Estimates, from a fitted model

# ML-estimated band gap [eV]; ML-estimated linear thermal expansivity [ppm/K]; ML-estimated volume per atom [Å³]
R-3m NaIn0.81Fe0.19O2, 2.72 15 12.02
SrAgOF, 3.01 15 16.43
Li2NaAs, 1.76 27 18.28
Ba2CaMo4O12, 0.87 10 13.17
Sn0.98Cu0.02O2, 3.82 4.1 11.81
Ba4Sb2.4Bi0.6S8Cl, 1.84 17 28.5
Na2AgN, 1.16 29 18.31
Mg2Sn0.91Si0.09, 0.37 16 25.5
Cs2LiBiBr1.13I4.87, 2.09 37 41.9
BiO12Sr3V3, 2.64 9 14.75
H8C2.5Ge0.5N3O3, 5.06 27 9.20
Mo3CuZnO8, 1.13 8 10.82
Ba2As6O11, 3.76 18 16.94
BaSiB6, 1.98 6.4 11.71
Rb4PbI6, 3.24 38 46.3
I-4 GaAlCdSe4, 2.77 9 25.4
CaCd0.8Zn1.2N2, 1.60 12 13.52
AlTe, 2.08 16 29.4
Co0.69Ni2.31V2O8, 2.01 9 10.92
K2AlCl0.75F4.25, 8.08 27 16.98
BaZrS0.7Se2.3, 1.38 13 27.2
Cu3NbS2.7Se1.3, 2.33 11 20.9
GaAgGeTe4, 0.85 11 30.0
AgAs0.5Ge0.5PbS3, 1.82 14 23.0
NdOBiSe2, 0.73 15 23.9
Ti7O11.7Se1.3, 1.07 10 11.62
BaNaB5O8.1H0.9, 5.09 17 11.31
CdGeTeO5, 4.03 11 14.01
Bi1.72Sb0.28Te3, 0.16 15 33.4
SeF6, 6.77 35 14.77
Fe0.92Ni0.08Te2, 0.18 13 21.7
Fm-3m Ba0.75Pb0.25S, 2.26 16 30.6